Surrogate-model predictions for known or invented materials:

monoclinic B₆H₁₀Cu₂N₂₀ (P2₁/c) was studied in ML-r2SCAN+rVV10, where its bandgap pressure coefficient α_P equals -15 meV/GPa.
monoclinic SmSbTeO₆ (P2₁/m) was studied in ML-r2SCAN+U (remark: 4f levels left out), where its bandgap pressure coefficient α_P equals -10 meV/GPa.
Within ML-DFT (r2SCAN), LiIn(CN2)2 (Pbcn) is found to have a bandgap pressure coefficient α_P of 5 meV/GPa.
triclinic Rb₂PtCl₂F₂ (P1) was studied in ML-r2SCAN+rVV10, where its bandgap pressure coefficient α_P equals -23 meV/GPa.
triclinic Zn₃Ge₂Te₂SO₁₄ (P-1) was studied in ML-DFT (r2SCAN), where its bandgap pressure coefficient α_P equals 30 meV/GPa.
Tl3BTe3 (P21/m) was studied in ML-DFT (r2SCAN), where its bandgap pressure coefficient α_P equals -178 meV/GPa.
orthorhombic KNa₂PO₄ (Cmcm) was studied in ML-DFT (r2SCAN), where its bandgap pressure coefficient α_P equals 105 meV/GPa.
orthorhombic rubidium metatitanate (Cmce) was studied in ML-DFT (r2SCAN), where its bandgap pressure coefficient α_P equals 29 meV/GPa.
Within ML-DFT (r2SCAN), monoclinic Cd₂NiGeS₂O₂ (P2₁) is found to have a bandgap pressure coefficient α_P of 35 meV/GPa.
Within ML-r2SCAN+rVV10, orthorhombic ordered FrRbTe₀.₅Se₀.₅ (Pnma) is found to have a bandgap pressure coefficient α_P of 159 meV/GPa.
Within ML-r2SCAN+U, monoclinic TlRh₂F₇ (P2/m) is found to have a bandgap pressure coefficient α_P of 11 meV/GPa.
Within ML-DFT (r2SCAN), cubic yttrium scandate (I-43m) is found to have a bandgap pressure coefficient α_P of 11 meV/GPa.
rhombohedral MgIn₂TiO₆ (R3) was studied in ML-DFT (r2SCAN), where its bandgap pressure coefficient α_P equals 24 meV/GPa.
rhombohedral ordered Mg₀.₅Cd₀.₅S (R3m) was studied in ML-r2SCAN+rVV10, where its bandgap pressure coefficient α_P equals 47 meV/GPa.
Mn4InSn4Te9Se3 (P-1) was studied in ML-r2SCAN+rVV10, where its bandgap pressure coefficient α_P equals -78 meV/GPa.
Within ML-r2SCAN+rVV10, monoclinic Mn₇Ga₂S₁₀ (C2) is found to have a bandgap pressure coefficient α_P of -39 meV/GPa.
Within ML-r2SCAN+rVV10, orthorhombic K₂LiVS₄ (Fddd) is found to have a bandgap pressure coefficient α_P of -19 meV/GPa.
Within ML-r2SCAN+rVV10, orthorhombic Na₂BaBr₄ (Cmcm) is found to have a bandgap pressure coefficient α_P of -44 meV/GPa.
orthorhombic Nb₃Zn₂NiF₁₈ (Immm) was studied in ML-r2SCAN+U, where its bandgap pressure coefficient α_P equals -11 meV/GPa.
Within ML-DFT (r2SCAN), tetragonal Zr₂Pt₂BeSb (I-42d) is found to have a bandgap pressure coefficient α_P of 3 meV/GPa.
Within ML-r2SCAN+rVV10, Ta2O2Cl6 (P21/c) is found to have a bandgap pressure coefficient α_P of -44 meV/GPa.
Within ML-DFT (r2SCAN), orthorhombic Na₃AlCu₃Hg₆F₂₅ (Cmmm) is found to have a bandgap pressure coefficient α_P of -8 meV/GPa.
Within ML-DFT (r2SCAN), monoclinic yttrium tantalate (P2/c) is found to have a bandgap pressure coefficient α_P of 6 meV/GPa.
Within ML-r2SCAN+U, orthorhombic Na₂NiGaF₇ (Imma) is found to have a bandgap pressure coefficient α_P of 21 meV/GPa.